Estimates, from a fitted model

# ML-estimated forbidden gap [eV]; ML-estimated Debye temperature [K]; ML-estimated bulk modulus [GPa]
S5Sm2Sn = 1.55, 300, 83
cesium silver sulfide CsAg5S3 = 1.26, 160, 39.2
GeS0.31Se0.69 (Pnma) = 1.30, 230, 38.0
indium gallium arsenide In0.89Ga0.11As = 0.49, 250, 60
La0.98Gd0.02ClO (P4/nmm) = 5.64, 320, 79
Ca2Al0.2Si0.8 (Pnma) = 1.20, 350, 38.4
Cs3LaRuBr9 = 1.78, 120, 14.3
Ge0.25Ga0.75N (P63mc) = 3.28, 620, 187
gallium titanium sulfide GaTi4S8 = 0.38, 390, 88
Li2TmO3 = 5.42, 470, 97
Cd0.6P2Zn2.4 = 1.15, 300, 70
La2Se3TeZn = 1.66, 220, 51
cesium lithium scandium fluoride Cs2LiScF6 = 9.54, 270, 32.9
Sr10V6SeO24 = 1.31, 440, 106
barium gallium oxide Ba4Ga6O13 = 4.66, 320, 78
cobalt silver sulfide CoAgS2 = 0.99, 270, 86